Rough figures, taken from calculations and perturbed at random

{"compound": "cubic GaSb", "system": "first-neighbour pair formed by Te on the Sb sublattice and Te substituting for Sb", "method": "approximate HSE06", "equilibrium binding energy at mid-gap [eV]": -0.01}
{"compound": "β-Si3N4", "system": "H_i-O_i complex", "method": "approximate HSE06", "binding energy at E_F = the valence band's top [eV]": 0.3}
{"compound": "sphalerite (ZnS)", "system": "Na at a Zn site paired with a S vacancy", "method": "approximate HSE06", "fixed-charge binding energy (q = +1) [eV]": 1.99}
{"compound": "wurtzite GaN", "system": "Be_Ga-Fe_Ga pair", "method": "approximate HSE06", "fixed-charge binding energy for Be_Ga(-1) + Fe_Ga(0) → Be_Ga–Fe_Ga(-1) [eV]": 0.06}
{"compound": "β-Ga2O3", "system": "F on the O site beside Be on the Ga site", "method": "approximate HSE06", "neutral complex dissociation energy [eV]": 4.07}
{"compound": "hafnon (HfSiO4)", "system": "N on O's site next to Si on Hf's site", "method": "approximate HSE06", "stabilization energy of the pair in N_O(0) + Si_Hf(0) → N_O–Si_Hf(0) [eV]": 0.93}
{"compound": "α-quartz SiO2", "system": "arsenic substituting for silicon next to interstitial hydrogen", "method": "approximate HSE06", "remark": "As_Si–H_i(+2) is lower with its parts further apart", "binding energy of the pair in charge state +2 [eV]": -1.28}
{"compound": "α-Al2O3", "system": "Y_Al substitutional defect adjacent to substitutional C on the O site", "method": "approximate HSE06", "defect-pair binding energy for C_O(+3) + Y_Al(0) → C_O–Y_Al(+3) [eV]": 0.94}
{"compound": "diamond cubic Si", "space_group": "Fd-3m", "system": "nearest-neighbor pair of interstitial Ni and Ge replacing a Si atom", "method": "approximate HSE06", "remark": "Ge_Si–Ni_i(0) is lower with its parts further apart", "charge-neutral pair binding energy [eV]": 0.27}
{"compound": "3C-SiC", "space_group": "F-43m", "system": "N on C's site next to O on C's site", "method": "approximate HSE06", "fixed-charge binding energy (q = +1) [eV]": -0.86}
{"compound": "BN", "space_group": "F-43m", "system": "Si_B-Si_B complex", "method": "approximate HSE06", "binding energy of the pair in charge state 0 [eV]": 2.11}
{"compound": "monoclinic ZrO2", "system": "complex of C at a site normally held by O and the Ti-on-Zr substitution at nearest-neighbour separation", "method": "approximate HSE06", "remark": "some electrons of C_O–Ti_Zr(-3) may be the host's own", "binding energy (positive if they attract) (C_O(-2) + Ti_Zr(-1) → C_O–Ti_Zr(-3)) [eV]": -0.57}